These calculated values have been blurred a little, so none is exact

We ran approximate DFT-HSE06 on the hydrogen–germanium complex (H(i)–Ge(Si)) in 4H-SiC (P63mc) and found that its binding energy (positive if they attract) (between neutral defects) is 0.14 eV.
When the strontium–calcium complex (Sr(Zr)–Ca(Zr)) in monoclinic ZrO2 (P21/c) is calculated with approximate DFT-HSE06, the binding energy (positive if they attract) (Ca_Zr(-2) + Sr_Zr(-2) → Ca_Zr–Sr_Zr(-4)) is -0.51 eV.